Q: What does ML-r²SCAN give for AuMo2Bi6Co4Mn8 (space group P2/m)?
A: The ρλ along the worst axis is 71 ×10⁻¹⁶ Ω m².

Task: estimate the ML-r²SCAN result for CaSrMnCu2As2O2 (space group I4mm).
Answer: ρλ along the worst axis 221 ×10⁻¹⁶ Ω m²

Q: What does ML-r²SCAN give for NiIrTiMg (space group P4mm)?
A: The ρλ along the worst axis is 16.2 ×10⁻¹⁶ Ω m².

Q: What does ML-r²SCAN give for NiScY (space group C2/m)?
A: The ρλ along the worst axis is 30.5 ×10⁻¹⁶ Ω m².

Task: estimate the ML-r²SCAN result for SnSc6Te3Se2 (space group C2/m).
Answer: ρλ along the worst axis 33.4 ×10⁻¹⁶ Ω m²

Q: What does ML-r²SCAN give for Ir5Ni4Nb (space group P4/mmm)?
A: The ρλ along the worst axis is 16.4 ×10⁻¹⁶ Ω m².

Q: What does ML-r²SCAN give for MoTiSc2C (space group P4/mmm)?
A: The ρλ along the worst axis is 22.4 ×10⁻¹⁶ Ω m².

Task: estimate the ML-r²SCAN result for In7Cu5Y (space group Pbam).
Answer: ρλ along the worst axis 25.3 ×10⁻¹⁶ Ω m²

Task: estimate the ML-r²SCAN+rVV10 result for Al6Ca4Sr4BaSb (space group R3m).
Answer: ρλ along the worst axis 97 ×10⁻¹⁶ Ω m²

Q: What does ML-r²SCAN give for PtIr4Ni6Co6 (space group Immm)?
A: The ρλ along the worst axis is 13.2 ×10⁻¹⁶ Ω m².

Q: What does ML-r²SCAN give for Zn27Mg6LaO2 (space group R3)?
A: The ρλ along the worst axis is 24.6 ×10⁻¹⁶ Ω m².

Q: What does ML-r²SCAN give for Rh40GaV7Zr16 (space group Pbam)?
A: The ρλ along the worst axis is 43.4 ×10⁻¹⁶ Ω m².

Task: estimate the ML-r²SCAN result for RhTa4Si (space group P4/mcc).
Answer: ρλ along the worst axis 22.7 ×10⁻¹⁶ Ω m²

Q: What does ML-r²SCAN give for HfZr4Ni4Te3 (space group Fmmm)?
A: The ρλ along the worst axis is 55 ×10⁻¹⁶ Ω m².

Q: What does ML-r²SCAN give for Al5Pt2Ba (space group Immm)?
A: The ρλ along the worst axis is 25.6 ×10⁻¹⁶ Ω m².

Task: estimate the ML-r²SCAN result for IrNiAu2 (space group Pmmn).
Answer: ρλ along the worst axis 18.0 ×10⁻¹⁶ Ω m²